# Estimates from a network trained on simulations (not calculations)

Nb₃Pd₄ in P4/mmm by ML-r2SCAN meta-GGA → compression modulus 199 GPa
Sr₂PdSi₃ in P6/mmm by ML-r2SCAN meta-GGA → plasma energy 3.16 eV
LiCuMg₂Te₂Se₂ in C2 by ML-r2SCAN+rVV10 → compression modulus 42.0 GPa
VPt6Al in P4/mmm by ML-r2SCAN meta-GGA → plasma energy 3.48 eV